Calculated results with some random noise added

approximate HSE gives a substitutional La impurity at the Hf site (La$_\text{Hf}$) in HfO$_{2}$ (Pca2$_{1}$) (remark: the host may rearrange around La_Hf(+1)) a transition level above valence band (+1/0) of 0.57 eV. approximate HSE gives a defect pair of a substitutional Sn impurity at the Ga site and a Ga-site vacancy (Sn$_\text{Ga}$–V$_\text{Ga}$) in zinc-blende GaAs (F$\bar{4}$3m) (remark: Sn_Ga–v_Ga can rearrange into a lower defect; v_Ga can rearrange into a lower defect) a binding energy (positive if they attract) (Sn_Ga(+1) + v_Ga(-2) → Sn_Ga–v_Ga(-1)) of 0.53 eV. approximate HSE predicts that a defect pair of a substitutional N impurity at the O site and the H interstitial (N$_\text{O}$–H$_\text{i}$) in alpha-Al$_{2}$O$_{3}$ (R$\bar{3}$c) (remark: N_O–H_i(+4) may not be converged; the host may rearrange around N_O–H_i(+4)) has a transition level above valence band (+4/+2) of 0.87 eV. approximate HSE predicts that an oxygen–tin divacancy (V$_\text{O}$–V$_\text{Sn}$) in cassiterite (SnO$_{2}$) (remark: v_O–v_Sn can rearrange into a lower defect; v_Sn(-4) may not be converged; v_Sn can rearrange into a lower defect) has a binding energy (positive if they attract) (Fermi level at the conduction band's bottom) of 4.25 eV. approximate HSE gives O on P's site next to interstitial H in zinc-blende GaP (F-43m) a binding energy (positive if they attract) (O_P(+1) + H_i(-1) → O_P–H_i(0)) of 2.48 eV. approximate HSE predicts that a defect pair of a substitutional Ga impurity at the Zr site and a substitutional Nb impurity at the Zr site (Ga$_\text{Zr}$–Nb$_\text{Zr}$) in monoclinic ZrO$_{2}$ has a transition level above valence band (0/-1) of 4.09 eV. approximate HSE predicts that a vacancy of F next to a vacancy of F in CaF2 (Fm-3m) has a binding energy (positive if they attract) (Fermi level at the host's own trapped hole's level) of -0.62 eV. approximate HSE gives a defect pair of a substitutional Hf impurity at the Al site and a substitutional Y impurity at the Al site (Hf$_\text{Al}$–Y$_\text{Al}$) in wurtzite AlN a binding energy (positive if they attract) (Hf_Al(0) + Y_Al(0) → Hf_Al–Y_Al(0)) of -0.17 eV. approximate r²SCAN predicts that Hf$_\text{i}$ diffusion in ordered zinc-blende SiGe (F$\bar{4}$3m) (net charge 0, unpaired electrons: 2) (remark: If the spin changes on the way, to 0 unpaired electrons, the barrier in HSE06 could be as low as 1.75 eV) has a migration barrier (in all three dimensions) of 2.15 eV. approximate HSE predicts that a defect pair of C at a substitutional site and the Cu interstitial (C$_\text{Si}$–Cu$_\text{i}$) in diamond cubic Si (Fd$\bar{3}$m) (remark: C_Si–Cu_i(0) is lower with its parts further apart) has a binding energy (positive if they attract) (between neutral defects) of 0.38 eV. approximate HSE gives a defect pair of a substitutional P impurity at the Se site and a W-site vacancy (P$_\text{Se}$–V$_\text{W}$) in 2H-WSe$_{2}$ (P6$_{3}$/mmc) (remark: P_Se–v_W(+1) can rearrange into a lower defect; P_Se–v_W can rearrange into a lower defect) a binding energy (positive if they attract) (Fermi level at the valence band's top) of 0.93 eV. approximate HSE predicts that a defect pair of a substitutional P impurity at the Ge site and an O-site vacancy (P$_\text{Ge}$–V$_\text{O}$) in quartz-type GeO$_{2}$ (remark: the host may rearrange around P_Ge(-1)) has a binding energy (positive if they attract) (P_Ge(-1) + v_O(0) → P_Ge–v_O(-1)) of -0.08 eV. approximate HSE gives a defect pair of a substitutional Ca impurity at the Ga site and a substitutional Mn impurity at the Ga site (Ca$_\text{Ga}$–Mn$_\text{Ga}$) in hexagonal GaN a binding energy (positive if they attract) (between neutral defects) of 0.95 eV. approximate HSE predicts that a defect pair of antisite Si on the N sublattice and a substitutional Ti impurity at the Si site (Si$_\text{N}$–Ti$_\text{Si}$) in beta-Si$_{3}$N$_{4}$ has a transition level above valence band (+1/0) of 2.83 eV. approximate HSE gives a defect pair of a substitutional vanadium impurity at the Si site and the H interstitial in 4H-SiC (P6$_{3}$mc) a binding energy (positive if they attract) (vanadium_Si(-1) + H_i(-1) → vanadium_Si–H_i(-2)) of 0.31 eV. approximate HSE predicts that a defect pair of Be at a substitutional site and Sn at a substitutional site (Be$_\text{C}$–Sn$_\text{C}$) in diamond (C) has a transition level below conduction band (-1/-2) of -0.32 eV.